(1 0 1) Rb2HfS4 surface [#61], from the bulk band edges by ML-HSE06 -> VBM depth below vacuum 4.7 eV
(1 0 0) Na2Li(SeO4)2·2H2O surface [#14], from the bulk band edges by ML-r2SCAN -> VBM depth below vacuum 7.6 eV
Cr2Si4O11 [R3], (10-17) surface, from the bulk band edges by ML-HSE06 -> VBM depth below vacuum 8.0 eV
(01-11) Ba5Nb4O15 surface [#165], from the bulk band edges by ML-r2SCAN -> VBM depth below vacuum 5.2 eV